Estimates for ideal, clean interfaces

estimated r2SCAN+rVV10 predicts that P21/m Pt6Si5(001) on Fm-3m Ni(111) has a work per unit area to separate the interface into two free surfaces of 4.16 J/m^2.

estimated r2SCAN+rVV10 gives Fd-3m YIr2(110) on Fm-3m YH2(110) a work per unit area to separate the interface into two free surfaces of 3.13 J/m^2.

estimated r2SCAN+rVV10 gives Pm-3m Ni3Si(110) on R-3c TeO3(0001) (remark: this method failed a lab check: work of separation) a work per unit area to separate the interface into two free surfaces of 4.35 J/m^2.

estimated r2SCAN+rVV10 gives a WN(10-12) (P-6m2)/MgF2(110) (P4_2/mnm) junction (remark: this method failed a lab check: work of separation) a work per unit area to separate the interface into two free surfaces of 0.92 J/m^2.

estimated r2SCAN+rVV10 gives a TaGe2(10-10) (P6_222)/AlF3(01-12) (R-3c) junction (remark: this method failed a lab check: work of separation) a work per unit area to separate the interface into two free surfaces of 0.82 J/m^2.

estimated r2SCAN+rVV10 gives a Hf(10-10) (P6_3/mmc)/Na2PtO2(011) (Immm) junction (remark: this method failed a lab check: work of separation) a work per unit area to separate the interface into two free surfaces of 2.25 J/m^2.

estimated r2SCAN+rVV10 predicts that a SrTl(110) (Pm-3m)/ScAl3(111) (Pm-3m) junction has a work per unit area to separate the interface into two free surfaces of 1.54 J/m^2.

estimated r2SCAN+rVV10 predicts that a RbSmO2(0001) (R-3m)/HfO2(101) (P4_2/nmc) junction has a work per unit area to separate the interface into two free surfaces of 0.42 J/m^2.

estimated r2SCAN+rVV10 gives R-3c Ni3C(10-14) on Ibam Ba2ZnAs2(010) (remark: this method failed a lab check: work of separation) a work per unit area to separate the interface into two free surfaces of 1.78 J/m^2.

estimated r2SCAN+rVV10 gives a SrMg2Sb2(0001) (P-3m1)/Mg2PN3(100) (Cmc2_1) junction a work per unit area to separate the interface into two free surfaces of 0.89 J/m^2.

estimated r2SCAN+rVV10 predicts that Fd-3m MgCu2(100) on Ibam Na3AgO2(001) (remark: this method failed a lab check: work of separation) has a work per unit area to separate the interface into two free surfaces of 1.24 J/m^2.

estimated r2SCAN+rVV10 gives a Mo3Ge(110) (Pm-3n)/Mo3B2(201) (P4/mbm) junction a work per unit area to separate the interface into two free surfaces of 4.76 J/m^2.

estimated r2SCAN+rVV10 gives a Zn(0001) (P6_3/mmc)/BAs(111)B (F-43m) junction (remark: this method failed a lab check: work of separation) a work per unit area to separate the interface into two free surfaces of 1.75 J/m^2.

estimated r2SCAN+rVV10 predicts that Cmc21 WP2(010) on Pnma PbBr2(001) (remark: this method failed a lab check: work of separation) has a work per unit area to separate the interface into two free surfaces of 0.3 J/m^2.

estimated r2SCAN+rVV10 predicts that P4/mmm FePt(001) on C2221 Y3TaO7(010) (remark: this method failed a lab check: work of separation) has a work per unit area to separate the interface into two free surfaces of 1 J/m^2.

estimated r2SCAN+rVV10 gives Pnma SrRuO3(010) on Pnnm FeP2(101) (remark: this method failed a lab check: work of separation) a work per unit area to separate the interface into two free surfaces of 3.03 J/m^2.

estimated r2SCAN+rVV10 gives an YTaO4(010) (P2/c)/SrO(100) (Fm-3m) junction a work per unit area to separate the interface into two free surfaces of 0.5 J/m^2.

estimated r2SCAN+rVV10 predicts that a HfGeTe4(010) (Cmc2_1)/Li2S(110) (Fm-3m) junction has a work per unit area to separate the interface into two free surfaces of 0.28 J/m^2.

estimated r2SCAN+rVV10 gives a W(100) (Im-3m)/TiSe(10-10) (P6_3/mmc) junction a work per unit area to separate the interface into two free surfaces of 3.15 J/m^2.

estimated r2SCAN+rVV10 predicts that an Y5Ge3(10-10) (P6_3/mcm)/GeO2(100) (P4_2/mnm) junction (remark: this method failed a lab check: work of separation) has a work per unit area to separate the interface into two free surfaces of 3.11 J/m^2.

estimated r2SCAN+rVV10 gives a NiB(110) (Cmcm)/V3Sn(100) (Pm-3n) junction a work per unit area to separate the interface into two free surfaces of 4.26 J/m^2.

estimated r2SCAN+rVV10 predicts that a TaNi3(010) (Pmmn)/LiPd(10-10) (P-6m2) junction has a work per unit area to separate the interface into two free surfaces of 3.82 J/m^2.

estimated r2SCAN+rVV10 gives Im-3m Fe(110) on F-43m ZnTe(110) (remark: this method failed a lab check: work of separation) a work per unit area to separate the interface into two free surfaces of 1.68 J/m^2.

estimated r2SCAN+rVV10 predicts that a TmAu(111) (Pm-3m)/Mo2N(001) (I4_1/amd) junction has a work per unit area to separate the interface into two free surfaces of 2.91 J/m^2.

estimated r2SCAN+rVV10 gives a ZrSe2(0001) (P-3m1)/ScAlO3(110) (Pnma) junction a work per unit area to separate the interface into two free surfaces of 0.34 J/m^2.

estimated r2SCAN+rVV10 predicts that Zn(0001)/V2C(110) (ζ-Fe2N type) (remark: this method has passed no lab check, and failed one on pairs that react) has a reversible work per unit area to separate the interface into two free surfaces of 3.14 J/m^2.

estimated r2SCAN+rVV10 predicts that a Ru7B3(11-20) (P6_3mc)/Ir(111) (Fm-3m) junction has a work per unit area to separate the interface into two free surfaces of 5.03 J/m^2.

estimated r2SCAN+rVV10 gives an As(0001) (R-3m)/TiSi2(010) (Cmcm) junction a work per unit area to separate the interface into two free surfaces of 1.66 J/m^2.

estimated r2SCAN+rVV10 predicts that P-6m2 MoP(10-10) on Pm-3m CsPbBr3(100) (remark: this method failed a lab check: work of separation) has a work per unit area to separate the interface into two free surfaces of 0.52 J/m^2.

estimated r2SCAN+rVV10 gives a HfN(100) (Fm-3m)/MgI2(01-11) (P-3m1) junction (remark: this method failed a lab check: work of separation) a work per unit area to separate the interface into two free surfaces of 0.56 J/m^2.

estimated r2SCAN+rVV10 predicts that an In(101) (I4/mmm)/CaZrO3(001) (Pnma) junction (remark: this method failed a lab check: work of separation) has a work per unit area to separate the interface into two free surfaces of 0.62 J/m^2.

estimated r2SCAN+rVV10 gives a CuS(0001) (P6_3/mmc)/PdGe(111) (Pnma) junction a work per unit area to separate the interface into two free surfaces of 1.6 J/m^2.